Machine-learning estimates, not calculations

zinc telluride, diffusion of zinc-site germanium via zinc vacancies, net charge 0 by ML-predicted DFT-r2SCAN -> migration barrier 1.66 eV
hexagonal lanthanum oxide (P-3m1), palladium interstitial migration, net charge 0 by estimated DFT-r2SCAN -> migration barrier 0.68 eV
rhombohedral lithium tantalate (R3c), tin interstitial migration, net charge +4 by ML-estimated DFT-r2SCAN -> migration barrier 3.21 eV
magnesium oxide, diffusion of oxygen-site chlorine via oxygen vacancies, singly positive by surrogate DFT-HSE06 -> migration barrier 4.86 eV
β-silicon nitride (P63/m), manganese interstitial migration, singly positive by estimated DFT-HSE06 -> migration barrier 0.17 eV
zinc selenide, carbon interstitial migration, net charge 0 by ML-estimated DFT-r2SCAN -> migration barrier 0.96 eV
anatase titanium dioxide (I41/amd), hydrogen interstitial migration, singly negative by surrogate DFT-r2SCAN -> migration barrier 0.63 eV
Co (P63/mmc), Ba migration by the vacancy mechanism, hcp, on Co's site, paired with a vacancy of Co by ML-DFT-r2SCAN -> migration barrier 1.61 eV
polar orthorhombic hafnium oxide (Pca21), diffusion of hafnium-site arsenic via hafnium vacancies, triply negative by ML-DFT-HSE06 -> migration barrier 3.11 eV
HfSiO4 (I41/amd), Cu migration by the interstitial mechanism, zircon-type, charge 0 by ML-estimated DFT-r2SCAN -> migration barrier 0.16 eV
WSe2 (P63/mmc), Cr migration by the interstitial mechanism, bulk 2H, charge +2 by ML-DFT-r2SCAN -> migration barrier 1.04 eV
monoclinic zirconia (P21/c), diffusion of zirconium-site nickel via zirconium vacancies, doubly positive by ML-estimated DFT-HSE06 -> migration barrier 3.28 eV